compound; functional; remark; work of separation (WoS) [J/m^2]
R3m InSe (0001)/Pmna PdP2O6 (210) interface; ML-r²SCAN+rVV10; this method failed a lab check; 0.41